{"compound": "Br3Ge2H6SbTe", "space_group": "Pbcm, #57", "method": "ML-r2SCAN+rVV10", "effective mass of holes [m_e]": 1.07}
{"compound": "BiFO2Sr", "space_group": "P2_1/m, #11", "method": "ML-r²SCAN", "effective mass of holes [m_e]": 1.80}
{"compound": "Br2IK3", "space_group": "P-3m1, #164", "method": "ML-r2SCAN+rVV10", "effective mass of holes [m_e]": 2.79}
{"compound": "Bi4Ge9O33Ru3Sr3", "space_group": "P-6c2, #188", "method": "ML-r²SCAN", "effective mass of holes [m_e]": 10.4}
{"compound": "C2KPtRb", "space_group": "P3m1, #156", "method": "ML-r²SCAN", "effective mass of holes [m_e]": 0.53}
{"compound": "Br2Se2U", "space_group": "C2/m, #12", "method": "ML-r2SCAN+rVV10", "effective mass of holes [m_e]": 8.0}
{"compound": "BaKS3Sm", "space_group": "Cmcm, #63", "method": "ML-r²SCAN", "effective mass of holes [m_e]": 1.31}
{"compound": "Sr4MnRuO8", "space_group": "Cmmm", "method": "ML-r2SCAN+U", "effective mass of holes [m_e]": 1.50}
{"compound": "C16H17NO5", "space_group": "P21", "method": "ML-r2SCAN+rVV10", "effective mass of holes [m_e]": 11.7}
{"compound": "Mg3Se5Ti", "space_group": "P-4m2, #115", "method": "ML-r2SCAN+rVV10", "effective mass of holes [m_e]": 1.17}
{"compound": "As4Fe", "space_group": "C222_1, #20", "method": "ML-r²SCAN", "effective mass of holes [m_e]": 1.80}
{"compound": "Cr3F24Na4NiPd", "space_group": "P-1, #2", "method": "ML-r2SCAN+U", "effective mass of holes [m_e]": 19.1}